Calculated results with some random noise added

| crystal | symmetry | case | functional | remark | result |
|---|---|---|---|---|---|
| HfZrO4 | Pc | N replacing an O atom beside Mg in place of one Hf atom, an ordered alloy | approximate HSE06 | the host may rearrange around Mg_Hf–N_O(0) | complex binding energy for total charge 0 1.72 eV |
| c-Si | - | N on Si's site next to Sb on Si's site | approximate HSE06 | - | binding energy (positive if they attract) (Fermi level at the valence band's top) -0.15 eV |
| rhombohedral LaAlO3 | - | empty Al lattice site with the O monovacancy as its nearest neighbour | approximate HSE06 | the host may rearrange around v_Al–v_O(+3); the host may rearrange around v_Al(+2); a lower state of v_Al(+2) may be missing | binding energy for E_F pinned at the valence band's top 0.62 eV |
| m-HfO2 | - | Mg_Hf-Cu_i complex | approximate HSE06 | - | Fermi-level-dependent binding energy at mid-gap 1.46 eV |
| diamond (C) | - | complex of a Si atom occupying a C site and Sn in place of one C atom | approximate HSE06 | - | charge-conserving binding energy for Si_C(0) + Sn_C(0) + 2 h⁺ → Si_C–Sn_C(+2) -0.75 eV |
| zinc-blende GaAs | - | one H atom in an interstitial position as a nearest neighbour of substitutional Si on the Ga site | approximate HSE06 | - | binding energy of the pair in charge state +2 0.14 eV |
| monoclinic ZrO2 | - | N at an O site beside Ca on the Zr site | approximate HSE06 | Ca_Zr–N_O(+5) may not be converged; the host may rearrange around Ca_Zr(0) | binding energy (positive if they attract) (Ca_Zr(0) + N_O(+5) → Ca_Zr–N_O(+5)) 1.42 eV |
| rock-salt MgO | - | titanium substituting for magnesium beside fluorine in place of one oxygen atom | approximate HSE06 | - | binding energy (positive if they attract) (between neutral defects) 0.15 eV |
| quartz (SiO2) | P3221 | C_Si substitutional defect and an interstitial O atom side by side | approximate HSE06 | - | binding energy (positive if they attract) (C_Si(0) + O_i(0) → C_Si–O_i(0)) 1.09 eV |
| β-Ga2O3 | - | In on Ga's site next to N on O's site | approximate HSE06 | - | binding energy (positive if they attract) (In_Ga(0) + N_O(0) → In_Ga–N_O(0)) -0.47 eV |
| quartz-type GeO2 | - | first-neighbour pair formed by N on the O sublattice and an extra H atom between lattice sites | approximate HSE06 | the host may rearrange around N_O(+2) | binding energy with the Fermi level at the host's own trapped hole's level -2.01 eV |
| 3C-GaP | - | single Zn atom replacing Ga next to a vacancy left by a missing P atom | approximate HSE06 | v_P can rearrange into a lower defect | fixed-charge binding energy for Zn_Ga(-1) + v_P(0) → Zn_Ga–v_P(-1) 0.7 eV |
| hafnon, HfSiO4 | - | N_O-N_O pair | approximate HSE06 | - | neutral binding energy 0.96 eV |
| α-Al2O3 | - | substitutional Y on the Al sublattice paired with Zn substituting for Al | approximate HSE06 | - | energy released by the reaction Y_Al(0) + Zn_Al(+1) → Y_Al–Zn_Al(+1) -0.06 eV |
| 4H-SiC | - | hydrogen atom at an interstitial site beside boron substituting for silicon | approximate HSE06 | - | association energy for B_Si(-1) + H_i(0) → B_Si–H_i(-1) 1.08 eV |
| β-Si3N4 | P63/m | extra H atom between lattice sites and P occupying one Si site on neighbouring sites | approximate HSE06 | - | binding energy (attraction positive) for P_Si(+1) + H_i(-1) → P_Si–H_i(0) 1.86 eV |